Learned estimates of DFT results for real and hypothetical materials (not calculations).

## Cu4 Ti4 Tl1 (No. 129)
ML-r2SCAN meta-GGA results
ωp: 2.89 eV